Machine-learning estimates, not calculations

[ML-predicted r²SCAN+rVV10] P63/mmc Mg(0001) on I-42d AgAlSe2(103) (remark: this method failed a lab check: work of separation): ideal work of separation = 1 J/m^2
[ML-predicted r²SCAN+rVV10] indium(110)/manganese(II) fluoride (101) interface (remark: this method failed a lab check: work of separation): ideal work of separation = 0.5 J/m^2
[ML-predicted r²SCAN+rVV10] Fm-3m ZrB12(110) on Pm-3m YbIn(110): ideal work of separation = 3 J/m^2
[ML-predicted r²SCAN+rVV10] Pnnm CrB4(001) on F-43m ZnS(110) (remark: this method failed a lab check: work of separation): ideal work of separation = 1.4 J/m^2
[ML-predicted r²SCAN+rVV10] P63/mmc Er(10-11) on Fm-3m La(111): ideal work of separation = 1.9 J/m^2
[ML-predicted r²SCAN+rVV10] vanadium(110)/C-terminated antiperovskite-type Ti3AlC(001) (remark: this method has passed no lab check, and failed one on pairs that react): ideal work of separation = 4.3 J/m^2
[ML-predicted r²SCAN+rVV10] cerium(111)/Sr-terminated orthorhombic perovskite-type strontium stannate (010) (remark: this method failed a lab check: a work of adhesion's change between two substrates): ideal work of separation = 1.5 J/m^2
[ML-predicted r²SCAN+rVV10] magnesium dititanate (001)/Sr3SiO(100) interface: ideal work of separation = 1.2 J/m^2
[ML-predicted r²SCAN+rVV10] SrSn(010)/zirconium(10-10) interface: ideal work of separation = 1.8 J/m^2
[ML-predicted r²SCAN+rVV10] R-3 Mo3Te4(10-11) on P212121 ZnO2H2(001) (remark: this method failed a lab check: work of separation): ideal work of separation = 0.8 J/m^2
[ML-predicted r²SCAN+rVV10] calcium bromide (110)/Y6WO12(10-11) interface: ideal work of separation = 1 J/m^2
[ML-predicted r²SCAN+rVV10] I4/mcm Co2B(110) on Pm-3n Nb3Ge(111): ideal work of separation = 5.5 J/m^2
[ML-predicted r²SCAN+rVV10] potassium chloride (100)/bismuth silicon oxide (100) interface: ideal work of separation = 0.4 J/m^2
[ML-predicted r²SCAN+rVV10] Sb2Te2Se(0001)/titanium dioxide (101) [I41/amd] interface: ideal work of separation = 0.3 J/m^2
[ML-predicted r²SCAN+rVV10] Pm-3m TaIr3(100) on R-3m MoB2(10-14): ideal work of separation = 4.7 J/m^2
[ML-predicted r²SCAN+rVV10] cubic copper(I) iodide (100)/indium phosphide (110) interface: ideal work of separation = 0.5 J/m^2
[ML-predicted r²SCAN+rVV10] zinc(0001)/zirconia(111) (baddeleyite type) (remark: this method failed a lab check: a work of adhesion's change between two substrates): ideal work of separation = 0.7 J/m^2
[ML-predicted r²SCAN+rVV10] β-MoTe2(001)/Zr2Ni(101) interface: ideal work of separation = 1.7 J/m^2
[ML-predicted r²SCAN+rVV10] Fm-3m CaSe(100) on Fddd InOF(101): ideal work of separation = 0.7 J/m^2
[ML-predicted r²SCAN+rVV10] yttrium sesquicarbide (100)/nickel monoboride (010) interface: ideal work of separation = 2 J/m^2
[ML-predicted r²SCAN+rVV10] gadolinium niobate (010)/Rb2HgO2(110) interface: ideal work of separation = 0.6 J/m^2
[ML-predicted r²SCAN+rVV10] barium ditelluride (112)/rubidium bromide (110) interface: ideal work of separation = 0.6 J/m^2
[ML-predicted r²SCAN+rVV10] gold(110)/triiron aluminide (100) interface: ideal work of separation = 3.5 J/m^2
[ML-predicted r²SCAN+rVV10] Zr2Se(100)/copper antimony disulfide (001) interface (remark: this method failed a lab check: work of separation): ideal work of separation = 1.8 J/m^2